Estimates for ideal, clean interfaces

| Crystal | Method | Interface separation energy [J/m2] |
|---|---|---|
| Fm-3m MgS(100) on R-3m Bi2Se3(0001) | estimated r2SCAN+rVV10 | 0.3 |
| perovskite SrBiO₃(010)/rhombohedral GeTe(112̄0) stack | estimated r2SCAN+rVV10 | 1.5 |
| trigonal Ta₂C(011̄1)/orthorhombic Nb₂C(201) stack | estimated r2SCAN+rVV10 | 3.9 |
| I41/a CaWO4(001) on Fm-3m Cs2SnCl6(100) | estimated r2SCAN+rVV10 | 0.2 |